Machine-learning estimates for known or invented materials:

ML-r²SCAN+rVV10 with HSE06 band edges gives H in an interstitial position in cubic gallium antimonide (GaSb) (F-43m, No. 216) (at the defect's most favorable μ limit) (remark: further charges may be stable) a formation energy with Fermi level at valence band top (charge -1) of 2.5 eV.

ML-r²SCAN with HSE06 band edges gives a Ta substitutional on W in rhombohedral tricalcium tungstate (Ca3WO6) (R-3, No. 148) (at the defect's most favorable μ limit) (remark: further charges may be stable) a formation energy with Fermi level at valence band top (charge -1) of 2.4 eV.

ML-r²SCAN with HSE06 band edges predicts that a Cl substitutional on O in minrecordite (CaZn(CO3)2) (at the defect's most favorable μ limit) (remark: further charges may be stable) has a formation energy with Fermi level at valence band top (charge -1) of 7.7 eV.

ML-r²SCAN+rVV10 with HSE06 band edges predicts that a Fe vacancy defect in monoclinic KFeSe2 (potassium iron selenide) (C2/c, No. 15) (at the defect's most favorable μ limit) (remark: further charges may be stable) has a formation energy with Fermi level at valence band top (charge -1) of 2.3 eV.